Estimates, from a fitted model

# ML-estimated band gap [electron volts]; ML-estimated volume per atom [Å³ per atom]
Cd2MgSe5Zn2 = 2.49 25.3
InVOs2O8 [P21/c, monoclinic] = 0.43 10.99
LiAlTe14 = 0.55 33.3
B13.72C0.28H10 [P21, monoclinic] = 4.56 9.13
O0.73Cl0.27 = 5.56 15.64
KNbCdS4 = 2.37 26.3
VFe(SeO4)2 = 2.05 13.05
K0.03LaAg0.97TeS [P21/c, monoclinic] = 1.72 26.2
Ca2GeS3.9Se0.1 = 2.87 24.4
CrIr0.99O6SbSe0.01 = 1.55 10.72
NaHoSe2 = 3.11 25.3
Cd2Si2PN3 = 2.64 13.62
O6Pb4Se = 3.14 18.58
Ba0.4Zn0.6O = 3.82 15.00
CdSmCuS3 = 2.15 21.1
Bi0.46As1.54O2.13S0.87 = 2.47 17.40
Rb2Mo2.3Re0.7Se3O16 = 2.61 15.48
Cs4CuBi2Cl12 = 2.06 31.7
Li3GdSb2 = 0.60 21.5
GdH2I3O10 = 4.11 13.86
LaAsI5O16 [P21/c, monoclinic] = 4.17 15.79
Ce8In2S15 = 1.56 24.2
In8S6.76Te8.24 = 1.27 28.3
KSi2Sb3 = 0.87 30.8